Estimates, from a fitted model

# ML-estimated atomic volume [Å^3]; ML-estimated Debye temperature [K]; ML-estimated rigidity modulus [GPa]; ML-estimated compression modulus [GPa]; ML-estimated maximum zone-centre phonon frequency [cm^-1]
CsAg₂Se₃Bi | 29, 137, 11.4, 24, 210
KNaZnSi₄O₁₀ | 13.7, 457, 29.3, 54, 1200
V5Bi6HO22 | 13.6, 299, 33.9, 76, 1300
PSiSe | 23, 226, 14.5, 21, 570
Cmcm Tb3GeO7 | 13.3, 413, 66, 150, 780
Cl2H4O4S | 13.7, 228, 5.8, 12, 3300
Pc CeRuBrO4 | 16.1, 288, 31.9, 68, 780
CsNdAs4O12 | 15.4, 335, 29.4, 53, 970
CaSmSbAs₂O₇ | 15.5, 312, 28.6, 58, 790
Na₀.₈₈Y₀.₉₆Sn₁.₁₂O₄ | 12.7, 509, 71, 140, 710
Y₀.₈Dy₀.₂PS₄ | 23, 283, 19.7, 42, 590
Zr₂Al₃Tl₃Ge₃Se₁₆ | 27, 190, 15.7, 28, 400
GaH₅NCl₃O₅ | 13.6, 248, 7.8, 14, 3500
SiAsRu₅ | 13.7, 339, 84, 250, 390
Ge(Hg2Se3)2 | 26, 152, 16.0, 39, 260
Sr3Bi2OsSeO11 | 15.6, 275, 28.2, 67, 830